According to ML-HSE06+SOC, GaAs0.5Sb0.5/In0.1875Ga0.8125As0.4375Sb0.5625 on InAs0.5Sb0.5(001) (remark: this method failed a lab check) has a conduction band step from the first layer to the second layer of 0.04 eV.